Mo(111)/single-layer PtTe₂ contact
functional: ML-r2SCAN+rVV10
energy per unit area to separate the interface into unrelaxed slabs: 2.62 J/m²

ScVO4 in Cmcm, Hf on V's site, in the growth that favours it most
functional: ML-r2SCAN with HSE06 band edges
remark: further charges may be stable
defect formation energy at mid-gap: 2.05 eV